Estimated by a model fitted to DFT

ML-predicted hybrid DFT (HSE06) predicts that a pair made of a copper interstitial and boron-site beryllium in h-boron nitride (remark: shallow levels aren't counted) has a (0/1+) level relative to the valence band maximum of 1.86 eV.
surrogate DFT (r2SCAN) gives diffusion of interstitial beryllium in diamond-cubic carbon (q=+2) a migration barrier of 1.34 eV.
surrogate hybrid DFT (HSE06) gives a pair made of a nickel interstitial and carbon-site sulfur in 4H-carborundum (P6₃mc, No. 186) a binding energy ((S_{C}-Niᵢ)⁰ from S_{C}⁰ + Niᵢ⁰, > 0 is attractive) of 1.01 eV.
ML-predicted hybrid DFT (HSE06) gives a pair made of an oxygen interstitial and silicon-site antimony in α-quartz silicon(IV) oxide (P3₂21, No. 154) a binding energy ((Sb_{Si}-Oᵢ)³⁻ from Sb_{Si}¹⁻ + Oᵢ²⁻, > 0 is attractive) of -0.67 eV.
ML-estimated hybrid DFT (HSE06) predicts that Re on Ti's site next to Ta on Ti's site in rutile TiO2 (P42/mnm) has a binding energy (Fermi level in the middle of the gap, > 0 is attractive) of -0.01 eV.
ML-hybrid DFT (HSE06) predicts that a pair made of a chlorine interstitial and a substitutional vanadium impurity in diamond cubic elemental silicon has a binding energy ((vanadium_{Si}-Clᵢ)¹⁺ from vanadium_{Si}⁰ + Clᵢ¹⁺, > 0 is attractive) of 0.85 eV.
surrogate hybrid DFT (HSE06) gives a pair made of hafnium-site sodium and hafnium-site magnesium in ferroelectric orthorhombic hafnium(IV) oxide a binding energy (Fermi level at the conduction band minimum, > 0 is attractive) of -0.85 eV.
ML-DFT (r2SCAN) predicts that diffusion of interstitial platinum in rutile tin(IV) oxide (q=+4) has a migration barrier of 1.62 eV.